compound	space group	functional	remark	result
CaCoCuBiO5	Cmc21, #36	ML-r2SCAN+U	-	effective hole mass 2.23 m0
amorphous (Y2O3)0.379(HfO2)0.621	-	ML-r2SCAN+rVV10	a learned potential made the glass	mass density (ρ) 7.14 g/cm3
amorphous (In2O3)0.515(HfO2)0.485	-	ML-r2SCAN+rVV10	a learned potential made the glass	formation energy per atom -2.46 eV/atom
La2CoAgGa	P21/m	ML-r2SCAN	-	free-carrier plasma frequency 2.31 eV
amorphous (HfO2)0.653(SiO2)0.327(In2O3)0.02	-	ML-r2SCAN+rVV10	a learned potential made the glass	formation energy per atom -3.39 eV/atom
Hg8ZrTi7O24	R3, #146	ML-r2SCAN, without spin-orbit coupling, over all directions	-	average electron effective mass 0.49 m0
amorphous Si75Hf25 oxynitride with 20% N	-	ML-r2SCAN+rVV10	a learned potential made the glass	formation energy per atom -2.68 eV/atom
orthorhombic Ag2BaSnSe4(010)/orthorhombic MoO3(100)	-	ML-r2SCAN+rVV10	this method failed a lab check	ideal work of separation 0.27 J m⁻²
C8H7CoV3OSe2	P-1, #2	ML-r2SCAN+rVV10	-	shear modulus 12.4 GPa
tetragonal LaSF(001)/cubic Ge(100), coincidence cell 2	-	ML-r2SCAN+rVV10	this method failed a lab check	ideal work of separation 0.87 J m⁻²
Ru(Te) alloy at 900 K	-	ML-r2SCAN	-	grain boundary segregation free energy -0.99 eV
Ag2HfGeO5(0 0 1) surface	Pnma, #62	ML-r2SCAN	-	E_surf 0.85 J m⁻²